compound  space group  theory  ionization energy [eV]
ScTa3W2MoS12 (010)  P2_1/m, #11  ML-r2SCAN+rVV10  4.16